Learned estimates of DFT results for materials that may not exist.

We ran ML-r²SCAN on In₃Li₄Nb₂P₃ (Pm3̄n) and found that its plasma frequency is 3.00 eV.
We ran ML-r²SCAN+rVV10 on BaO-terminated BaZrO₃(001) with a Tl(0001) overlayer (remark: this method failed a lab check) and found that its interfacial work of separation is 0.51 J m-2.
We ran ML-r²SCAN with HSE06's shift on amorphous Hf68Al21Zr11 oxide (remark: a learned potential made the glass; this method failed a lab check) and found that its estimated Eg (Tauc) is 5.46 eV.
We ran ML-r²SCAN+U on Ba2HoRuO6 (Pccn) (at 300 K) and found that its lattice thermal conductivity κl in the absence of isotopic disorder is 3.3 W/m-K.